Crystal; Symmetry; Functional; Result
Hf2Nb2Pd; P21; ML-r²SCAN; plasma energy ħω_p 3.43 eV
K2Rb2Ag7Ir2Cl24; C2/m; ML-r2SCAN+rVV10; plasma energy ħω_p 0.91 eV
Hf6Sc5Mn9Rh20; P1; ML-r²SCAN; plasma energy ħω_p 2.64 eV
ScZr2Rh2; Cmcm; ML-r²SCAN; plasma energy ħω_p 3.76 eV
UPd₂Zr₂; I4/mmm, no. 139; ML-r²SCAN; plasma energy ħω_p 3.47 eV
Sr₉P₃N₂; P3̄m1, no. 164; ML-r2SCAN+rVV10; plasma energy ħω_p 1.71 eV
Th₂AlSi₂; P4/mbm, no. 127; ML-r²SCAN; plasma energy ħω_p 3.15 eV
Y3ZrO; P4/mmm; ML-r²SCAN; intraband plasma energy at the r2SCAN level 2.29 eV
FePdAgAu; P4mm, no. 99; ML-r²SCAN; plasma energy ħω_p 6.20 eV
Co₅Sb₅Ir₅Se₁₂O₁₈; P3̄1c, no. 163; ML-r2SCAN+U; plasma energy ħω_p 0.87 eV
Al₄V₂Co₄Ni₆Pt; Cmc2₁, no. 36; ML-r²SCAN; plasma energy ħω_p 2.11 eV
MgAuGa; P6̄2m, no. 189; ML-r²SCAN; plasma energy ħω_p 5.98 eV